Surrogate-model predictions

1. Ta(110) on YTaO4(−111) (M′-fergusonite structure): estimated r²SCAN+rVV10 (remark: this method failed a lab check: a work of adhesion's change between two substrates) work of interfacial separation per unit area 1.97 J m⁻²